Formula	Symmetry	Case	Functional	Remark	Result
Ba0.5Pb0.5Hf0.75Ge0.25O3/Bi0.5La0.5ScO3 interface grown on PrScO3(001)	-	-	an ML model of a dielectric-dependent hybrid + SOC	this method failed a lab check	CBM of La0.5Bi0.5ScO3 relative to Ba0.5Pb0.5Hf0.75Ge0.25O3 -0.12 eV
non-crystalline Zr80Cu15Si5	-	-	ML-DFT-r2SCAN	a learned potential made the glass	formation energy -0.04 eV/atom
Si63N6H31 glass (at.%, 2.195 g/cm3)	-	-	ML-r2SCAN+rVV10	a learned potential made the glass	formation energy 0.10 eV/atom
interface between Cu2Sb and β-Ga2O3 (100)	-	-	ML-DFT-r2SCAN	-	specific interfacial energy 1.27 J/m²
tetragonal Ag2ZnSnS4 (001)/cubic CaO (100) interface	-	-	ML-r2SCAN+rVV10 with HSE06 band edges	-	VBM of Ag2ZnSnS4 relative to CaO 0.87 eV
MgP8N14	Cmcm	-	ML-DFT-r2SCAN	-	compression modulus 161 GPa
MgSb2	I4_122	F at an interstitial site	an ML model of the study of a defect (r2SCAN+rVV10, against HSE06's band edges)	further charges may be stable	defect formation energy for a midgap Fermi level, minimized over the allowed atomic chemical potentials 1.64 eV
TiAl3	Pm-3m	single Al ↔ Ti site swap, charge: 0	ML-DFT-r2SCAN	-	total energy change on exchanging the positions of two nearby atoms 1.57 eV